Estimates from a network trained on simulations for known or invented materials (not first-principles results):

We ran ML-r2SCAN on Cu2Zn2O3 in P2 and found that its modulus of rigidity (G) is 23 GPa.
When ScMg5Pd6 in P2/m is calculated with ML-r2SCAN, the modulus of rigidity (G) is 33 GPa.
When RhAu2Zn6 in C2/m is calculated with ML-r2SCAN, the modulus of rigidity (G) is 38 GPa.
When CsCuPSe3 in P21/c is calculated with ML-r2SCAN, the modulus of rigidity (G) is 8 GPa.